Values estimated by a neural network for known or invented materials (not calculations)

| Crystal | Symmetry | Case | Theory | Remark | Result |
|---|---|---|---|---|---|
| Mg6PtSn | #123 | - | ML-r²SCAN | - | figure of merit ρ0λ 13.6 ×10⁻¹⁶ Ω m² |
| Ni4Ga3Ge | #139 | - | ML-r²SCAN | - | Poisson's ratio σ 0.375 |
| Ge7Si25 | #1 | Ge-site Cu (Cu_Ge) | ML-DD-RSH-CAM | further charges may be stable | acceptor level (0/-) below Ec 0.86 eV |
| C3H6BiN9O | #14 | - | ML-r²SCAN | - | cohesive energy (E_coh) 4.20 eV atom⁻¹ |
| Y4RhHg | F-43m | - | ML-r²SCAN | - | bulk modulus 66 GPa |
| YCuSnS3 | #40 | at T = 300 K | ML-r²SCAN | - | wavenumber below which vibrational modes carry 50% of the heat current 43.3 cm^-1 |
| AgCdAlTe3 | #8 | - | ML-r2SCAN + SOC | - | Eg (r2SCAN+SOC) 0.79 eV |
| Sr2BrPdGa4 | #38 | - | ML-r²SCAN | - | K/μ 2.04 |
| SbGa2O4 | Imma | - | ML-r2SCAN+U | - | m*_DOS (electrons) 0.98 m_0 |
| AlNbO4 | #65 | - | ML-r2SCAN shifted to the HSE06 gap | - | E_onset (direct absorption, α = 10/μm) 4.70 eV |
| AcRaIO6 | #149 | - | ML-r2SCAN shifted to the HSE06 gap | - | nc(589 nm) 1.82 |
| Na3KCu2As2 | #6 | - | ML-HSE06 | - | bandgap calculated with spin–orbit coupling (SOC) 1.28 eV |
| SrRh2Ga3 | #191 | - | ML-r²SCAN | - | ε″ (interband, 2 eV) 10.7 |
| PbAl2F8 | C2/m | - | ML-r2SCAN+rVV10 | - | heat of formation with spin-orbit effects included -3.42 eV atom⁻¹ |
| O2Rh2AuP3 | #160 | - | ML-r²SCAN | - | shear sound velocity 2.39 km s⁻¹ |
| Ba9V9Fe2Ni6Pt24 | #123 | - | ML-r²SCAN | - | elastic stiffness C11 181 GPa |
| GaSiAs3 | #62 | - | ML-r²SCAN | - | elastic stiffness C44 48.4 GPa |
| LaFe3 | #63 | - | ML-r²SCAN | - | total magnetic moment per atom 0.001 Bohr magnetons per atom |
| NaGaGeTe4 | #123 | - | ML-r2SCAN + SOC | - | spin-splitting coefficient α for conduction electrons 0.0000 eV Å |
| BaCu2Zn | P63/mmc | - | ML-r²SCAN | - | ε″ (interband, 3 eV) 5.10 |
| PdPtAuIn | #47 | - | ML-r²SCAN | - | cohesive energy with SOC 4.18 eV atom⁻¹ |
| Hf3NbAl8 | #160 | - | ML-r²SCAN | - | real relative permittivity (n² − k²) at 633 nm 5.8 |
| LiZnPSe4 | I-4 | - | ML-r²SCAN | - | maximum shear piezoelectric charge constant 8.7 pC/N |
| ordered CaSe0.75S0.25 | #221 | - | ML-r²SCAN | - | specific heat at constant volume at 298 K 0.438 kJ/(kg K) |